Estimates for ideal, clean interfaces

1. cubic MgAu(110) on a tetragonal CuAl<sub>2</sub>(110) substrate: ML-r²SCAN+rVV10 work of interfacial separation 1.98 J/m2
2. Fm-3m NaI(110) on P42/nmc HfO2(100): ML-r²SCAN+rVV10 work of interfacial separation 0.69 J/m2
3. tetragonal TiGa<sub>3</sub>(112) on a hexagonal WS<sub>2</sub>(0001) substrate: ML-r²SCAN+rVV10 (remark: this method failed a lab check: work of separation) work of interfacial separation 0.49 J/m2
4. P63/mmc Ta3AlC2(0001) on C2/m Pt3Si(110): ML-r²SCAN+rVV10 work of interfacial separation 5.4 J/m2
5. tetragonal InBi(102) on a cubic ScAl<sub>3</sub>(111) substrate: ML-r²SCAN+rVV10 work of interfacial separation 1.05 J/m2
6. orthorhombic LaRh(001) on a tetragonal Pd<sub>4</sub>S(100) substrate: ML-r²SCAN+rVV10 work of interfacial separation 3.22 J/m2
7. Bi(0001) on ZrSi(111) (FeB structure): ML-r²SCAN+rVV10 (remark: this method has passed no lab check, and failed one on pairs that react) work of separation (WoS) 0.91 J/m2
8. P4/mbm Ta3B2(100) on Fm-3m Fe3Si(111): ML-r²SCAN+rVV10 work of interfacial separation 5.44 J/m2
9. hexagonal Ta<sub>2</sub>GaC(0001) on an orthorhombic Fe<sub>3</sub>C(110) substrate: ML-r²SCAN+rVV10 work of interfacial separation 4.81 J/m2
10. P4/nmm ZrS(001) on P6/mmm CoSn(0001): ML-r²SCAN+rVV10 work of interfacial separation 1.92 J/m2
11. trigonal Ag<sub>2</sub>F(10-10) on a hexagonal MgTe(10-10) substrate: ML-r²SCAN+rVV10 (remark: this method failed a lab check: work of separation) work of interfacial separation 1.15 J/m2
12. I41/amd Mo2N(100) on Pm-3m MgPd(110): ML-r²SCAN+rVV10 work of interfacial separation 2.57 J/m2
13. tetragonal LaCuOS(001) on a tetragonal CuGaSe<sub>2</sub>(110) substrate: ML-r²SCAN+rVV10 work of interfacial separation 0.88 J/m2
14. hexagonal Ti<sub>2</sub>GaN(0001) on an orthorhombic TiGe<sub>2</sub>(111) substrate: ML-r²SCAN+rVV10 work of interfacial separation 3.72 J/m2
15. orthorhombic IrSi(101) on a hexagonal Pd<sub>2</sub>Si(10-10) substrate: ML-r²SCAN+rVV10 work of interfacial separation 3.26 J/m2
16. W(100) [Im-3m] on a monoclinic MoTe<sub>2</sub>(001) substrate: ML-r²SCAN+rVV10 work of interfacial separation 2.15 J/m2
17. Pm-3m SrHg(110) on Fd-3m MgAl2O4(100): ML-r²SCAN+rVV10 (remark: this method failed a lab check: work of separation) work of interfacial separation 1.77 J/m2
18. tetragonal MoB(001) on a cubic ZrRu(110) substrate: ML-r²SCAN+rVV10 work of interfacial separation 4.69 J/m2
19. C2/m Ni3Sn4(20-1) on Cmcm NbB(001): ML-r²SCAN+rVV10 work of interfacial separation 3.35 J/m2
20. Fm-3m Pb(100) on Pm-3m Ti3InN(100): ML-r²SCAN+rVV10 work of interfacial separation 1.83 J/m2
21. tetragonal La<sub>2</sub>O<sub>2</sub>Te(101) on an orthorhombic Cs<sub>2</sub>Se<sub>3</sub>(110) substrate: ML-r²SCAN+rVV10 work of interfacial separation 0.53 J/m2
22. cubic NdHg(110) on an orthorhombic ZrSi<sub>2</sub>(001) substrate: ML-r²SCAN+rVV10 work of interfacial separation 2.11 J/m2
23. orthorhombic RuB<sub>2</sub>(001) on a tetragonal MgAs<sub>4</sub>(100) substrate: ML-r²SCAN+rVV10 (remark: this method failed a lab check: work of separation) work of interfacial separation 2.02 J/m2
24. tetragonal CuAu(101) on a rhombohedral Ge<sub>4</sub>As<sub>2</sub>Te<sub>7</sub>(0001) substrate: ML-r²SCAN+rVV10 (remark: this method failed a lab check: work of separation) work of interfacial separation 0.96 J/m2